Estimated by a model fitted to DFT

Compound	Functional	Remark	Work of separation [J/m²]
tetragonal MoSi2 (110)/orthorhombic ScGe (010)	surrogate r2SCAN+rVV10	-	2.69
Cmcm ScGe(111) on F-43m YNiBi(110)	surrogate r2SCAN+rVV10	this method failed a lab check: work of separation	1.89
hexagonal TaS2 (0001)/orthorhombic PrScO3 (001)	surrogate r2SCAN+rVV10	this method failed a lab check: work of separation	0.97
tetragonal BaTe3 (001)/stannite-type Ag2ZnSnS4 (001)	surrogate r2SCAN+rVV10	-	0.4